Learned estimates of DFT results for materials that may not exist (not first-principles results).

C20H40MgN6O8 (space group P-1)
functional: ML-HSE06
estimated minimum direct energy gap: 5.21 eV

SrLuMg15ScAu (space group No. 156)
functional: ML-r2SCAN
minimum unscreened ħω_p over polarizations: 3.11 eV

TaON (space group No. 14), at 300 kelvin
functional: ML-r2SCAN
ω at 50% κph accumulation: 85.0 1/cm

CrTi (space group No. 65)
functional: ML-r2SCAN
resistivity–mean free path product along the worst axis: 15.7 ×10⁻¹⁶ Ω m²

KSbV2O8 (space group P-3m1)
functional: ML-r2SCAN shifted to the HSE06 gap
zero-frequency electronic birefringence Δn(0): 0.043

PbGaCl3 (space group No. 4)
functional: ML-r2SCAN+rVV10
electron density-of-states effective mass: 1.73 mₑ

Li4UPtI6Cl6 (space group No. 8)
functional: ML-r2SCAN+rVV10 shifted to the HSE06 gap
direct absorption coefficient at 589 nm: 0.8 per μm

Mg6Al7O16F (space group I-42d)
functional: ML-r2SCAN
first-order pressure coefficient of the electronic gap: 39 meV/GPa

CsTbSiSe4 (space group No. 19)
functional: ML-r2SCAN+rVV10 and r2SCAN
ΣI_IR: 1324 km/mol

Ag2MgSiSe4 (space group No. 82)
functional: ML-r2SCAN+rVV10
electron density-of-states effective mass: 0.174 mₑ

LaMn2Nb2Ge2WC (space group No. 119)
functional: ML-r2SCAN
density of states at the Fermi level: 0.442 per eV per atom

Ba3MgHgSe5 (space group R-3), at 300 K
functional: ML-r2SCAN
four-phonon share of heat-carrying phonon scattering in per cent: 11.3